Estimated by a model fitted to DFT

Formula & System & Functional & Remark & Result \\
\hline
4H-SiC & complex formed by substitutional copper on the silicon site and substitutional vanadium on the silicon site & ML-HSE06 & shallow levels aren't counted & transition level below conduction band (0/-1) 2.18 eV \\
rock-salt MgO & nearest-neighbor pair of a cobalt interstitial and a Co_i interstitial & ML-estimated HSE06 & shallow levels aren't counted & charge transition level (+5/+4) below the conduction band minimum 6.2 eV \\